Estimates for ideal, clean interfaces

orthorhombic YFeO3(001) on top of tetragonal Na2HgO2(110) by ML-r2SCAN+rVV10 → interfacial work of separation 1.09 J/m2
R-3c LaAlO3(01-12) on Fm-3m MgS(100) by ML-r2SCAN+rVV10 → interfacial work of separation 1.12 J/m2
I41/amd BaCu2O2(112) on Pmc21 AlGaN2(010) [wurtzite (10-10)] by ML-r2SCAN+rVV10 → interfacial work of separation 1.65 J/m2
P6/mmm ThIr5(10-10) on P-1 CaGe2O5(10-1) by ML-r2SCAN+rVV10 (remark: this method failed a lab check: work of separation) → interfacial work of separation 2.64 J/m2